Estimates, from a fitted model

Columns: ML-estimated smallest direct gap [eV]; ML-estimated bulk modulus B [gigapascals]; ML-estimated atomic volume [Å³/atom]
phosphorus pentachloride (PCl5) is 3.87, 7.5, 28.0
Ge0.3Sn0.7Se is 0.96, 36, 25.7
Tl6Pb(TeO5)2 is 2.60, 45, 18.04
Ta0.27Hf0.5N0.5O1.73 is 3.51, 170, 12.32
Cs2NdTmI8 is 3.59, 12, 46.0
Na6MgCl8 is 7.59, 24, 22.8
NaNb3MoO11 is 3.19, 110, 12.94
indium selenide bromide (InSeBr) is 2.74, 20, 30.2
Hg3H4Se2O11 is 3.47, 49, 12.35
Cd3Te2Cl2 (I213, No. 199) is 3.07, 30, 28.6
SrAlAsO5 is 5.89, 100, 12.63
ZnAg2GeS4 (Pmn21) is 2.62, 62, 21.4